# Machine-learning estimates for real and hypothetical materials (not first-principles results)

Formula  Space group  Theory  Estimated band gap [eV]
monoclinic LaBTi₂S₇  Cc  ML-HSE06 hybrid DFT  1.5
monoclinic Zn₄SnGeO₆  Pc  ML-HSE06 hybrid DFT  2.3